Estimated by a model fitted to DFT

crystal  method  remark  work of separation [J/m²]
CaTi₂O₄(010) (Cmcm) covered by Al(100) (Fm-3m)  ML-r²SCAN+rVV10  -  2.19
Fm-3m LaBi(100) on Fm-3m NdTe(100)  ML-r²SCAN+rVV10  -  1.31
RbI(110) (Fm-3m) covered by HfRu(110) (Pm-3m)  ML-r²SCAN+rVV10  this method failed a lab check: work of separation  0.48
HoTl(110) (Pm-3m) covered by Hf₂Si(101) (I4/mcm)  ML-r²SCAN+rVV10  -  2.57
Fm-3m LaSe(100) on I4/mmm Ca4P2O(001)  ML-r²SCAN+rVV10  this method failed a lab check: work of separation  1.46
Ag₂BaSnS₄(001) (I222) covered by LaZn(110) (Pm-3m)  ML-r²SCAN+rVV10  this method failed a lab check: work of separation  1.81
P42/mnm MnF2(100) on P63/mmc MoSe2(0001)  ML-r²SCAN+rVV10  -  0.28
film of Ti(0001) on BaWO₄(001) (scheelite structure)  ML-r²SCAN+rVV10  this method failed a lab check: a work of adhesion's change between two substrates  2.08
ZnSe(100) (F-43m) covered by LiAlSi(110) (F-43m)  ML-r²SCAN+rVV10  -  0.92
Fm-3m ScSe(100) on F-43m GaSb(100)  ML-r²SCAN+rVV10  this method failed a lab check: work of separation  0.92
film of Pd(001) on NaCl(110) (rock salt structure)  ML-r²SCAN+rVV10  this method failed a lab check: a work of adhesion's change between two substrates  0.74
InP(111)B (F-43m) covered by Ba₂NF(0001) (R-3m)  ML-r²SCAN+rVV10  -  0.71